Compound & Symmetry & Case & Method & E$_{form}$ [eV] \\
\hline
orthorhombic Zr$_4$FeN$_2$ & Cmcm & V$_{N}$[0], nitrogen chemical potential at its upper limit & ML-DFT-r2SCAN & 4.2 \\
trigonal Sr$_5$Nb$_4$O$_{15}$ & P$\bar{3}$c1 & V$_{Nb}$[0], niobium chemical potential at its upper limit & ML-DFT-r2SCAN & 13.1 \\
triclinic Rb$_2$Ba$_2$CrO$_2$S$_4$ & P$\bar{1}$ & V$_{Rb}$[0], rubidium chemical potential at its upper limit & ML-DFT-r2SCAN & 3.6 \\
tetragonal Hf$_2$Pd$_2$GaBi & I$\bar{4}$2d & V$_{Pd}$[0], palladium chemical potential at its upper limit & ML-DFT-r2SCAN & 2.6 \\